Predictions of a model fitted to DFT for known or invented materials (not first-principles results)

compound  symmetry  theory  remark  result
Pd5B2/InGaAs2(001) stack  -  ML-r²SCAN with HSE06 band edges  this method failed a lab check  ΦBn 0.04 eV
In4GaAs5  No. 82  ML-r2SCAN  -  high-frequency relative permittivity 13.1